{"formula": "Mg4Ag4Sb3Pd14", "sg": "No. 194", "xc": "ML-r2SCAN", "electrical resistivity at 300 K [μΩ·cm]": 18.7}
{"formula": "BaLa3In12Rh", "sg": "No. 225", "xc": "ML-r2SCAN", "electrical resistivity at 300 K [μΩ·cm]": 41.1}
{"formula": "V4W3Al", "sg": "No. 47", "xc": "ML-r2SCAN", "electrical resistivity at 300 K [μΩ·cm]": 28.0}
{"formula": "EuFe", "sg": "Pm-3m", "xc": "ML-PBEsol", "electrical resistivity at 300 K [μΩ·cm]": 28.9}
{"formula": "Sr2Ge2Si", "sg": "No. 69", "xc": "ML-r2SCAN", "electrical resistivity at 300 K [μΩ·cm]": 70}
{"formula": "BaSc5N6", "sg": "No. 20", "xc": "ML-r2SCAN", "electrical resistivity at 300 K [μΩ·cm]": 64}
{"formula": "Hf5Ge4", "sg": "P6/mmm", "xc": "ML-PBEsol", "electrical resistivity at 300 K [μΩ·cm]": 45.5}
{"formula": "AuSb", "sg": "No. 194", "xc": "ML-r2SCAN", "electrical resistivity at 300 K [μΩ·cm]": 18.0}
{"formula": "SrIrGa", "sg": "C2/m", "xc": "ML-r2SCAN", "electrical resistivity at 300 K [μΩ·cm]": 40.1}
{"formula": "Mg4Rh7Ge6", "sg": "No. 229", "xc": "ML-r2SCAN", "electrical resistivity at 300 K [μΩ·cm]": 35.2}
{"formula": "Cr3BeSiB4", "sg": "No. 44", "xc": "ML-r2SCAN", "electrical resistivity at 300 K [μΩ·cm]": 30.0}
{"formula": "Co2HfGe", "sg": "Fm-3m", "xc": "ML-PBEsol", "electrical resistivity at 300 K [μΩ·cm]": 33.9}
{"formula": "SrScHfPt2", "sg": "I-4m2", "xc": "ML-r2SCAN", "electrical resistivity at 300 K [μΩ·cm]": 49}
{"formula": "Sc2Hf2N3", "sg": "No. 12", "xc": "ML-r2SCAN", "electrical resistivity at 300 K [μΩ·cm]": 35.1}
{"formula": "YCo2In", "sg": "No. 51", "xc": "ML-PBEsol+SOC", "electrical resistivity at 300 K [μΩ·cm]": 59}
{"formula": "Ga2Cu6Hg4Se3S9", "sg": "No. 156", "xc": "ML-r2SCAN", "electrical resistivity at 300 K [μΩ·cm]": 77}